{"formula": "FrKSnO₃", "sg": "No. 15", "xc": "ML-r2SCAN + spin-orbit coupling", "spin-splitting parameter α of the conduction band [eV Å]": 0.0000}
{"formula": "AgCdScCl₆", "sg": "No. 163", "xc": "ML-r2SCAN + spin-orbit coupling", "spin-splitting parameter α of the conduction band [eV Å]": 0.0000}
{"formula": "LiCuCdGeS₄", "sg": "No. 123", "xc": "ML-r2SCAN + spin-orbit coupling", "spin-splitting parameter α of the conduction band [eV Å]": 0.0429}
{"formula": "RbK₅F₆", "sg": "No. 12", "xc": "ML-r2SCAN + spin-orbit coupling", "spin-splitting parameter α of the conduction band [eV Å]": 0.0000}
{"formula": "agricolaite (K₄UO₂(CO₃)₃)", "xc": "ML-r2SCAN + spin-orbit coupling", "spin-splitting parameter α of the conduction band [eV Å]": 0.0000}
{"formula": "KAuF4", "sg": "I4/mcm", "xc": "ML-r2SCAN + spin-orbit coupling", "spin-splitting parameter α of the conduction band [eV Å]": 0.0000}
{"formula": "C₁₁H₁₂O₆", "sg": "No. 2", "xc": "ML-r2SCAN + spin-orbit coupling", "spin-splitting parameter α of the conduction band [eV Å]": 0.0000}
{"formula": "Ge₂H₁₀SO₃", "sg": "No. 136", "xc": "ML-r2SCAN + spin-orbit coupling", "spin-splitting parameter α of the conduction band [eV Å]": 0.0000}
{"formula": "C₁₀H₂₆O₆Ir₂Th", "sg": "No. 2", "xc": "ML-r2SCAN + spin-orbit coupling", "spin-splitting parameter α of the conduction band [eV Å]": 0.0000}
{"formula": "Cs₆CaI₈", "sg": "No. 225", "xc": "ML-r2SCAN + spin-orbit coupling", "spin-splitting parameter α of the conduction band [eV Å]": 0.0000}
{"formula": "C₁₁H₁₆ClCu₃O₆S₂", "sg": "No. 2", "xc": "ML-r2SCAN + spin-orbit coupling", "spin-splitting parameter α of the conduction band [eV Å]": 0.0000}
{"formula": "C₈H₁₄Cl₄CuN₄S₂", "sg": "No. 2", "xc": "ML-r2SCAN + spin-orbit coupling", "spin-splitting parameter α of the conduction band [eV Å]": 0.0000}
{"formula": "CoGaHfS5", "sg": "P-1", "xc": "ML-r2SCAN + spin-orbit coupling", "spin-splitting parameter α of the conduction band [eV Å]": 0.0000}
{"formula": "AsInS₂", "sg": "No. 11", "xc": "ML-r2SCAN + spin-orbit coupling", "spin-splitting parameter α of the conduction band [eV Å]": 0.0000}
{"formula": "C₁₄H₁₂ClNO₃S", "sg": "No. 2", "xc": "ML-r2SCAN + spin-orbit coupling", "spin-splitting parameter α of the conduction band [eV Å]": 0.0000}
{"formula": "CaLa2TiN4", "sg": "Cmcm", "xc": "ML-r2SCAN + spin-orbit coupling", "spin-splitting parameter α of the conduction band [eV Å]": 0.0000}
{"formula": "C14H8F16Yb2Br2", "sg": "P21", "xc": "ML-r2SCAN + spin-orbit coupling", "spin-splitting parameter α of the conduction band [eV Å]": 0.0785}
{"formula": "Cs2Rb2TeSe", "sg": "Pmc21", "xc": "ML-r2SCAN + spin-orbit coupling", "spin-splitting parameter α of the conduction band [eV Å]": 0.0802}
{"formula": "Na₂CeSi₂Te₃PbSe₄", "sg": "No. 15", "xc": "ML-r2SCAN + spin-orbit coupling", "spin-splitting parameter α of the conduction band [eV Å]": 0.0000}
{"formula": "Cs₂KNp₃H₆Cl₂₄", "sg": "No. 82", "xc": "ML-r2SCAN + spin-orbit coupling", "spin-splitting parameter α of the conduction band [eV Å]": 0.0668}
{"formula": "HgZr₂O₅", "sg": "No. 12", "xc": "ML-r2SCAN + spin-orbit coupling", "spin-splitting parameter α of the conduction band [eV Å]": 0.0000}
{"formula": "RbB₄O₂F₂", "sg": "No. 13", "xc": "ML-r2SCAN + spin-orbit coupling", "spin-splitting parameter α of the conduction band [eV Å]": 0.0000}
{"formula": "I₁₀H₁₀CdCl₂N₂S₂", "sg": "No. 15", "xc": "ML-r2SCAN + spin-orbit coupling", "spin-splitting parameter α of the conduction band [eV Å]": 0.0000}
{"formula": "Ge12H17NSn3S", "sg": "P-1", "xc": "ML-r2SCAN + spin-orbit coupling", "spin-splitting parameter α of the conduction band [eV Å]": 0.0000}